Values estimated by a neural network for materials that may not exist (not first-principles results)

* triclinic copper(II) metaborate (P1̄): ML-r2SCAN+U shear modulus 102 GPa
* orthorhombic ZnSr₂S₃ (Pnma), point defect Co_Zn: ML-r2SCAN with HSE06 band edges (remark: further charges may be stable) transition level above valence band (0/-1) 2.53 eV